Machine-learning estimates, not calculations

{"formula": "cubic tantalum(110) deposited on tetragonal copper zinc germanium selenide (101)", "xc": "ML-estimated r²SCAN+rVV10", "remark": "this method failed a lab check: work of separation", "work of separation [J/m²]": 3.2}
{"formula": "cubic YPd3(111) deposited on cubic calcium fluoride (111)", "xc": "ML-estimated r²SCAN+rVV10", "remark": "this method failed a lab check: work of separation", "work of separation [J/m²]": 0.7}
{"formula": "P-62m Pd2Ge(10-10) on Im-3m V(100)", "xc": "ML-estimated r²SCAN+rVV10", "work of separation [J/m²]": 4.1}
{"formula": "monoclinic magnesium metavanadate (001) deposited on orthorhombic lead bromide (101)", "xc": "ML-estimated r²SCAN+rVV10", "work of separation [J/m²]": 0.2}